According to ML-HSE06, a Cu substitutional on Ca in orthorhombic Ca₂ZrO₄ in Pbam (remark: further charges may be stable) has a charge-state transition level (0/-) referenced to the VBM of 2.80 eV.

According to ML-r2SCAN+rVV10 with HSE06 band edges, cubic Co₂MnSi(211) on a tetragonal PtS(101) substrate (remark: this method failed a lab check) has an n-type Schottky barrier height of 0.74 eV.